formula & space group & method & energy of the next conduction band above the lowest one [eV] \\
\hline
HgCd2Pt3Te6Cl6 & P-31m & ML-r2SCAN+rVV10 & 0.27 \\
La$_6$SSe$_{11}$Sr$_3$ & P2$_1$2$_1$2$_1$, no. 19 & ML-r2SCAN+rVV10 & 0.06 \\
K$_8$Mo$_6$O$_{24}$Ti & C2/m, no. 12 & ML-r2SCAN & 0.01 \\
Ba$_2$O$_8$PbSnSr$_2$ & Fddd, no. 70 & ML-r2SCAN & 1.56 \\
As$_2$CsGaKTl & P$\bar{1}$, no. 2 & ML-r2SCAN+rVV10 & 0.34 \\
Rb3BeCl5 & I4/mcm & ML-r2SCAN+rVV10 & 1.06 \\
C8H6ClAs & P-1 & ML-r2SCAN+rVV10 & 0.04 \\
H$_8$I$_4$N$_2$O$_{10}$Zn & P$\bar{1}$, no. 2 & ML-r2SCAN+rVV10 & 0.07 \\
SrGaN3 & C2/m & ML-r2SCAN & 0.56 \\
strontium aluminate (SrAl$_2$O$_4$) & Fd$\bar{3}$m, no. 227 & ML-r2SCAN & 1.90 \\
GaPTeS$_{3}$ & R3 & ML-r2SCAN & 0.65 \\
C$_{10}$H$_{11}$CrNO$_2$ & P2$_1$/m, no. 11 & ML-r2SCAN+rVV10 & 0.00 \\
ordered Mg$_{0.25}$Hg$_{0.75}$S & I$\bar{4}$2m, no. 121 & ML-r2SCAN+rVV10 & 2.39 \\
IIn$_2$O$_6$Rb$_3$ & C2/m, no. 12 & ML-r2SCAN & 2.53 \\
Pt$_2$S$_4$Sn & P2/m, no. 10 & ML-r2SCAN & 0.60 \\
Ba$_3$O$_9$W$_2$ & R$\bar{3}$c, no. 167 & ML-r2SCAN & 0.03 \\
NaAgTe2As2O12 & P21/m & ML-r2SCAN & 0.91 \\
cadmium indium sulfide (CdIn$_2$S$_4$) & Fd$\bar{3}$m, no. 227 & ML-r2SCAN & 0.55 \\
Ag$_5$Cl$_8$Rb$_3$ & R$\bar{3}$m, no. 166 & ML-r2SCAN+rVV10 & 1.52 \\
ClGe$_9$H$_9$O$_3$ & P2$_1$, no. 4 & ML-r2SCAN+rVV10 & 0.02 \\
Cd(HF)(SbF6)2 & P21/c & ML-r2SCAN & 0.59 \\
F$_6$LiScSr & P$\bar{3}$1c, no. 163 & ML-r2SCAN & 0.01 \\
Hf$_2$LiO$_6$Sc & P1, no. 1 & ML-r2SCAN & 0.09 \\
BeKS$_3$Sc & Cmcm, no. 63 & ML-r2SCAN & 0.23 \\